Neural-network predictions (not simulated directly):

ML-r2SCAN+U gives PaNi$_{2}$Tl$_{3}$O$_{6}$ in C2/m an electron density of states mass of 1.1 m_e.